Machine-learning estimates, not calculations

formula  method  remark  work of separation [J/m²]
monoclinic Cu2GeS3(010) grown on rhombohedral Ba3W2O9(01-12)  ML-predicted r2SCAN+rVV10  -  0.7
Fm-3m NdTe(100) on I4/mmm Cs2HgO2(001)  ML-predicted r2SCAN+rVV10  this method failed a lab check: work of separation  0.52
tetragonal CuMnAs(100) grown on hexagonal Ti2AlC(0001)  ML-predicted r2SCAN+rVV10  -  3.59
Pbam Ti9Se2(010) on Pnma Ca2SiO4(100)  ML-predicted r2SCAN+rVV10  this method failed a lab check: work of separation  1.24